In what follows, the ML-estimated fundamental gap of Bi₆IPd₃S₁₀ is taken as 1.18 electronvolts. In what follows, the ML-estimated lattice component of the thermal conductivity of ReTeSe₀.₉₇S₀.₀₃ is taken as 10.7 W/(m K). In what follows, the ML-estimated fundamental gap of Li₂S₄SiSr is taken as 4.34 electronvolts. In what follows, the ML-estimated fundamental gap of Cl₆Cs₄Sn is taken as 4.07 electronvolts.